Machine-learning estimates, not calculations

{"formula": "monoclinic HfO2", "sg": "P21/c", "case": "N_i defect and the Li interstitial side by side", "xc": "ML-HSE06", "binding energy of the complex formed via Li_i(+1) + N_i(+1) → Li_i–N_i(+2) [eV]": 0.04}
{"formula": "2H-MoS2", "sg": "P63/mmc", "case": "1NN complex of Se occupying one S site with substitutional In on the Mo site", "xc": "estimated HSE06", "neutral binding energy [eV]": -0.03}
{"formula": "theta-Al2O3", "sg": "C2/m", "case": "scandium replacing an aluminum atom next to interstitial potassium", "xc": "surrogate HSE06", "neutral binding energy [eV]": 0.14}
{"formula": "zinc-blende GaAs", "case": "Cu replacing a Ga atom next to a Ta atom occupying a Ga site", "xc": "ML-estimated HSE06", "complex binding energy, Cu_Ga(-2) + Ta_Ga(+2) → Cu_Ga–Ta_Ga(0) [eV]": 1.13}
{"formula": "C", "sg": "Fd-3m", "case": "Al on C's site next to interstitial Co", "xc": "estimated HSE06", "energy lowering upon pairing, Al_C(-1) + Co_i(+1) → Al_C–Co_i(0) [eV]": 1.54}
{"formula": "alpha-Ge", "case": "1NN complex of an extra N atom between lattice sites with a single Al atom replacing Ge", "xc": "estimated HSE06", "binding energy for all-neutral constituents [eV]": 1.32}
{"formula": "Hf0.5Zr0.5O2 in hafnia's polar orthorhombic form, with Hf and Zr in alternate (001) planes", "case": "Y on Zr's site next to interstitial O", "xc": "estimated HSE06", "fixed-charge binding energy (q = -1) [eV]": 0.27}
{"formula": "quartz-type GeO2", "case": "substitutional S on the O sublattice paired with a H atom at an interstitial site", "xc": "surrogate HSE06", "charge-conserving binding energy for S_O(0) + H_i(+1) → S_O–H_i(+1) [eV]": 0.22}
{"formula": "alpha-quartz SiO2", "sg": "P3221", "case": "complex of boron substituting for silicon and an extra, interstitial oxygen atom", "xc": "ML-HSE06", "binding energy with pair and constituents neutral [eV]": 1.99}
{"formula": "zinc-blende GaP", "sg": "F-43m", "case": "substitutional Hf on the Ga site and Ti substituting for Ga on neighbouring sites", "xc": "estimated HSE06", "association energy for Hf_Ga(+1) + Ti_Ga(-1) → Hf_Ga–Ti_Ga(0) [eV]": 0.52}
{"formula": "monoclinic ZrO2", "case": "As_O substitution next to Ba on the Zr site", "xc": "estimated HSE06", "energy released by the reaction As_O(+1) + Ba_Zr(-2) → As_O–Ba_Zr(-1) [eV]": 1.38}
{"formula": "bixbyite In2O3", "case": "complex of a hafnium atom occupying an indium site and a vacancy on the oxygen site", "xc": "surrogate HSE06", "fixed-charge binding energy (q = +1) [eV]": -0.56}
{"formula": "diamond cubic Si", "sg": "Fd-3m", "case": "nearest-neighbour pair of one Ge atom in place of a host Si atom and the Y-on-Si substitution", "xc": "ML-predicted HSE06", "binding energy of the complex formed via Ge_Si(0) + Y_Si(0) → Ge_Si–Y_Si(0) [eV]": 0.19}
{"formula": "4H-SiC", "case": "complex of a Re_C substitution and a Sc atom occupying a C site", "xc": "surrogate HSE06", "binding energy of the neutral pair [eV]": 1.96}
{"formula": "beta-Ga2O3", "sg": "C2/m", "case": "Cu atom at an interstitial site beside a Sn_Ga substitution", "xc": "ML-HSE06", "energy released by the reaction Sn_Ga(+1) + Cu_i(+2) → Sn_Ga–Cu_i(+3) [eV]": -0.85}
{"formula": "rutile SnO2", "case": "Na_Sn-Sc_Sn complex", "xc": "ML-HSE06", "charge-conserving binding energy for Na_Sn(0) + Sc_Sn(0) → Na_Sn–Sc_Sn(0) [eV]": 1.53}
{"formula": "rhombohedral LaAlO3", "sg": "R-3c", "case": "one Lu atom in place of a host Al atom as a nearest neighbour of Cd occupying one Al site", "xc": "surrogate HSE06", "fixed-charge binding energy for Cd_Al(0) + Lu_Al(0) → Cd_Al–Lu_Al(0) [eV]": 0.1}
{"formula": "zinc-blende InP", "case": "F on P's site next to interstitial N", "xc": "ML-estimated HSE06", "pair binding energy for a Fermi level at mid-gap [eV]": 1.93}
{"formula": "CuAu-I ordered InGaAs2", "sg": "P-4m2", "case": "complex of a W_Ga substitution and a F_i interstitial, an ordered alloy", "xc": "surrogate HSE06", "defect-pair binding energy for W_Ga(+2) + F_i(-1) → W_Ga–F_i(+1) [eV]": 0.71}
{"formula": "zinc-blende BAs", "case": "1NN complex of Ga on the As sublattice with a vacancy left by a missing B atom", "xc": "ML-HSE06", "binding energy (positive if they attract) (Fermi level at the conduction band's bottom) [eV]": -0.66}
{"formula": "hexagonal La2O3", "case": "extra Li atom between lattice sites paired with N at an interstitial site at nearest-neighbour distance", "xc": "ML-estimated HSE06", "reaction energy gain for Li_i(+1) + N_i(+2) → Li_i–N_i(+3) [eV]": -0.06}
{"formula": "bixbyite Y2O3", "case": "Ni on Y's site next to Si on Y's site", "xc": "ML-HSE06", "pair binding energy at total charge -1 [eV]": 1.02}
{"formula": "rock-salt MgO", "case": "tin replacing a magnesium atom beside a Sb_Mg substitution", "xc": "ML-estimated HSE06", "binding energy (positive if they attract) (Sb_Mg(-1) + Sn_Mg(0) → Sb_Mg–Sn_Mg(-1)) [eV]": 0.7}
{"formula": "cuprite Cu2O", "case": "Si on Cu's site next to Y on Cu's site", "xc": "ML-estimated HSE06", "Fermi-level-dependent binding energy at the conduction band's bottom [eV]": 0.17}
{"formula": "h-BN", "sg": "P6_3/mmc, #194", "case": "defect pair of N-site F and a vanadium interstitial defect", "xc": "estimated HSE06", "pair binding energy for F_N^× + vanadium_i′ -> (F_N–vanadium_i)′ (> 0 is attractive) [eV]": 3.92}
{"formula": "crystalline InGaZnO4, with Ga and Zn ordered in rows", "case": "Ge on In's site next to interstitial K", "xc": "ML-estimated HSE06", "neutral complex dissociation energy [eV]": -0.25}
{"formula": "tetragonal SrTiO3", "sg": "I4/mcm", "case": "Mg on Ti's site next to Si on Sr's site", "xc": "ML-HSE06", "binding energy for E_F pinned at the conduction band's bottom [eV]": 0.18}
{"formula": "HfSiO4", "sg": "I41/amd", "case": "Nb on Hf's site next to interstitial C", "xc": "surrogate HSE06", "energy gain upon Nb_Hf(0) + C_i(0) → Nb_Hf–C_i(0) [eV]": 1.33}
{"formula": "bulk 2H-WS2", "case": "silicon in place of one tungsten atom next to a H_i interstitial", "xc": "surrogate HSE06", "neutral-state association energy [eV]": 2.02}
{"formula": "SiGe, ordered as zinc blende (the real alloy is random)", "case": "B on Si's site next to C on Ge's site", "xc": "ML-predicted HSE06", "binding energy evaluated at the valence band's top [eV]": -0.48}
{"formula": "wurtzite AlN", "case": "Fe_Al-Sr_Al complex", "xc": "ML-HSE06", "neutral-state association energy [eV]": 0.5}
{"formula": "rutile TiO2", "sg": "P42/mnm", "case": "In_Ti-Mo_Ti pair", "xc": "surrogate HSE06", "binding energy (positive if they attract) (Fermi level at mid-gap) [eV]": 0.17}